Predictions of a model fitted to DFT for possibly hypothetical materials.

When Ru2IrB3 (P-62m) is calculated with ML-r2SCAN, quasi-harmonic to first order, the mean linear thermal expansion coefficient at 300 K from r2SCAN is 6.2 ppm/K. We ran ML-DFT-r2SCAN on the (001) surface of BaGe2 (Pnma) and found that its ionization potential (IP) is 3.02 eV. When Nb(110) on SrSnO3(001) (orthorhombic perovskite structure) is calculated with ML-r2SCAN+rVV10 with HSE06 band edges, the n-type Schottky barrier is -0.23 eV. We ran ML-DFT-r2SCAN on amorphous Si21Se7S72 (remark: a learned potential made the glass) and found that its zero-frequency dielectric constant is 4.66. We ran ML-DFT-r2SCAN on a dilute Ni solute in Zr (P63/mmc) and found that its solution energy relative to the elemental solute is 0.60 eV. We ran ML-r2SCAN with HSE06's shift on amorphous In12Si26Te62 (remark: a learned potential made the glass; this method failed a lab check) and found that its predicted Tauc gap energy E_T is 1.14 eV. When the SrHf0.25Ti0.75O3/CaSnO3 heterojunction, strained to LaScO3 (001) is calculated with an ML model of a dielectric-dependent hybrid + SOC (remark: this method failed a lab check), the valence band lineup (SrHf0.25Ti0.75O3 measured from CaSnO3) is 0.88 eV. When the Si0.46875Ge0.53125/Si0.53125Ge0.46875 heterojunction, strained to Si0.95Ge0.05 (110) is calculated with ML-HSE06 + SOC (remark: this method failed a lab check), the conduction band lineup (Si0.53125Ge0.46875 measured from Si0.46875Ge0.53125) is -0.01 eV. We ran ML-r2SCAN+rVV10 on Ba8Bi5Sb (No. 82) and found that its bulk modulus B is 28.1 GPa. When KTcF8 (No. 129) (evaluated at temperature T = 300 K) is calculated with ML-r2SCAN+rVV10, the isotopically pure lattice thermal conductivity is 0.79 W/(m K). When an isolated Y impurity in Nb (No. 139) is calculated with ML-DFT-r2SCAN, the solution energy relative to the elemental solute is 1.46 eV. When amorphous Ti0.7Ta0.3O2.15 on Si is calculated with ML-r2SCAN with hybrid band edges (remark: a learned potential made the glass; this method failed a lab check), the electron barrier height is 0.24 eV. When La21CuMo3Au7 (No. 121) is calculated with ML-DFT-r2SCAN, the Drude plasma energy ħΩ_p is 1.51 eV. When TiBiO3 (No. 148) is calculated with ML-r2SCAN, quasi-harmonic to first order, the mean linear thermal expansion coefficient at 300 K from r2SCAN is 7.7 ppm/K. When RhIrZnGa (No. 216) is calculated with ML-DFT-r2SCAN, the ΔE_f is -0.55 eV per atom. We ran ML-DFT-r2SCAN on Mg3CoO4 (No. 123) and found that its static k value is 11.1.